Surrogate-model predictions for possibly hypothetical materials.

At the ML-r2SCAN shifted to the HSE06 gap level, K4Li2B2Te3S3 [P21/c] shows a long-wavelength birefringence of 0.236.

According to ML-r2SCAN+rVV10, Sn5Te2Se2S [P4/mmm] has a net magnetization of 0.000 Bohr magnetons per atom.

At the ML-DFT-HSE06 level, KScAl2Te4 [I422] shows a predicted E$_{gap}$ with SO coupling of 1.23 eV.

According to ML-DFT-r2SCAN, Ti2Al6Co4Mo6Pd [Cm] has a ρλ along the worst axis of 47.8 ×10⁻¹⁶ Ω m².

At the ML-r2SCAN+rVV10 shifted to the HSE06 gap level, BeS$_4$H$_{10}$F$_6$ [P2$_1$/c] shows an ideal PCE at 0.5 μm absorber thickness (direct transitions only) of 0.0 %.

At the ML-HSE06 + SOC level, the interface of InAs$_{0.625}$P$_{0.375}$ with CdS$_{0.8125}$Se$_{0.1875}$, coherently strained to (001)-oriented InP shows a predicted band gap E$_g$ of the second layer of 1.91 eV.

At the ML-r2SCAN+rVV10 shifted to the HSE06 gap level, BaLiTeF [P4/nmm] shows a long-wavelength birefringence of 0.047.

At the ML-DFT-r2SCAN level, Y$_3$NiIn$_5$ intermetallic [P$\bar{6}$2m] shows a universal anisotropy index A^U of 0.34.

At the ML-r2SCAN+rVV10 with HSE06 band edges level, NiAl(110) on top of CaWO$_4$(101), coincidence cell 2 (remark: this method failed a lab check) shows a Schottky barrier Φ$_p$ of 4.06 eV.

According to ML-DFT-r2SCAN, SnZnNi$_2$TeS$_3$ [Cm] has a DOS at E$_F$ of 0.337 per eV per atom.

At the ML-DFT-r2SCAN level, Y$_2$Sc$_2$ZnIr$_3$ intermetallic [R$\bar{3}$m] shows a reflectance (λ = 550 nm) of 51.9 %.

At the ML-DFT-r2SCAN level, the (1 0 0) surface of NiO$_3$ (nickel oxide) [Aea2] shows a direction-averaged surface stress (tensile positive) of 0.38 N/m.